Estimated by a model fitted to DFT

K₂Te(111)/BaSnO₃(110) / ML-predicted r2SCAN+rVV10 / work per unit area to separate the interface into two free surfaces 0.4 J/m²
I4/m Ti5Te4(100) on P63/mmc Tl(10-11) / ML-predicted r2SCAN+rVV10 / work per unit area to separate the interface into two free surfaces 0.5 J/m²